We used a machine-learned model to estimate what the named method would give for every value below; these are not calculations or measurements. Some random noise has been added.

In this work, the film-substrate work of separation (including relaxation, with the impurity remaining on the surface where it is more stable) for In(101) in contact with B-ended aluminium diboride-type TaB$_{2}$(0001) across an interface containing 4.0 atoms/nm² of H (remark: this method has passed no lab check, and failed one on pairs that react) at the ML-predicted r2SCAN+rVV10 level is 1.3 J m-2.
With ML-predicted HSE06, the binding energy (positive if they attract) (between neutral defects) for a scandium-on-germanium substitution neighboring a scandium-on-silicon substitution in zinc-blende SiGe (compositionally ordered alloy) is 2.2 eV.
This section concerns a cluster of one Te substituted next to a vacancy in diamond-cubic Ge with an extra Ti atom between lattice sites attached, whose trapping energy (energy released when the neutral cluster binds one more neutral interstitial) in ML-predicted HSE06 is 2.62 eV.
We report the ML-predicted HSE06 full dissociation energy (cost of separating the cluster into a vacancy and individual dopants, all neutral) for the vacancy-dopant cluster InSe3V in diamond-cubic Ge (Fd-3m) as 6.8 eV.
As for Cu(111) on ilmenite-type ZnTiO$_{3}$(0001) with F at an areal density of 9.0 nm^-2 between them (remark: this method failed a lab check: a work of adhesion's change between two substrates), the work of separation (relaxed, with the impurity staying on whichever surface gives the lower energy) with ML-predicted r2SCAN+rVV10 comes out at 0.74 J m-2.
Applied to ZrSi$_{2}$ on Ge(110) with the Ni interstitial at the interface (remark: an idealized interface), ML-predicted r2SCAN gives the segregation energy (negative when the best interface site is more stable than a site inside the semiconductor) as about -2.96 eV.
The ML-predicted HSE06 functional places the interstitial trapping energy for a vacancy whose nearest neighbours include three Ge in Si with an interstitial Ni atom attached (remark: all defects neutral) at about 3.3 eV.
For reference, the ML-predicted HSE06 binding energy (positive if they attract) (between neutral defects) for Co on Sc's site next to Ge on Sc's site in cubic Sc2O3 (Ia-3) is about 0.7 eV.
We consider the germanium–palladium complex (Ge_Ti–Pd_Sr) in tetragonal strontium titanate (I4/mcm, tetragonal), for which the ML-predicted HSE06 E_b (> 0 is attractive) for neutral defects is 0.56 eV.
Entry for a single Ti interstitial at the interface between TaC and SiGe(001) (remark: an idealized interface): ML-predicted r2SCAN interface segregation energy = -2.78 eV.
Here the relaxed work of separation (cost per unit area of detaching the film, with the impurity on the more favourable face) for the Sb(0001)-on-TaN-ended ε-Fe2N-type Ta$_{2}$N($\bar{1}$2$\bar{1}$1) interface carrying F at an areal density of 5.9 nm^-2 (remark: not checked against measurements) is given by ML-predicted r2SCAN as 0.15 J m-2.
